{"compound": "CsFeTe2", "space_group": "No. 119", "method": "ML-r²SCAN with spin–orbit coupling", "r2SCAN E_g w/ SOC [eV]": 0.54}
{"compound": "Ca2AgAsSe4", "space_group": "No. 10", "method": "ML-r²SCAN with spin–orbit coupling", "r2SCAN E_g w/ SOC [eV]": 0.60}
{"compound": "C32H20N4", "space_group": "No. 2", "method": "ML-r²SCAN with spin–orbit coupling", "r2SCAN E_g w/ SOC [eV]": 2.13}
{"compound": "C38H8F20Hg2N2O8", "space_group": "P-1", "method": "ML-r²SCAN with spin–orbit coupling", "r2SCAN E_g w/ SOC [eV]": 2.26}